All results below come from a machine-learned surrogate that estimates what the named method would give; none is a calculation or measurement. Some random noise has been added.

For silicon containing one molybdenum atom in an interstitial position attached to the Be4V cluster (remark: all defects neutral), we find the ML-estimated HSE06 stepwise interstitial binding energy to be 2.7 eV.
For the defect in silicon made by adding the nickel interstitial to the vacancy-dopant cluster B2V, ML-estimated HSE06 gives the attachment energy (one extra neutral interstitial joining a neutral cluster, positive if bound) as about 3.13 eV.
If you need the Eb (positive if bound) for neutral pair from neutral constituents for substitutional Sc neighboring an Al interstitial defect (Sc_Si–Al_i) in Si-I, ML-estimated HSE06 gives 2.3 eV.
According to ML-estimated HSE06, the binding energy (positive if they attract) (between neutral defects) for N on Ge's site next to interstitial O in diamond-cubic Ge (Fd-3m) equals 1.4 eV.
Q: What is the ML-estimated HSE06 incremental interstitial binding energy for one titanium atom in an interstitial position trapped by a vacancy whose nearest neighbours include four P in diamond-cubic germanium (Fd-3m, no. 227) (remark: all defects neutral)? A: 2.8 eV.
The predicted binding energy of the complex for neutral defects (positive if bound) for the ruthenium-arsenic pair (Ru_i–As_Si) in Si, using ML-estimated HSE06, is about 0.5 eV.
With the ML-estimated HSE06 functional, the total binding energy (fully separated minus clustered, neutral charge states throughout) for a single P2Ge2V defect in diamond cubic Si (Fd-3m) works out to 4.2 eV.
Modelling a single nickel interstitial held at the dopant-decorated vacancy Bi3V in diamond-cubic Ge (Fd-3m) with ML-estimated HSE06, one finds that the sequential binding energy (energy with which the preformed neutral cluster holds one further neutral interstitial) is 1.0 eV.
With ML-estimated HSE06, the pair binding energy (> 0 is attractive) for neutral pair from neutral constituents for the Cd$_\text{Si}$–Re$_\text{Si}$ center in silicon (Si) is 0.1 eV.
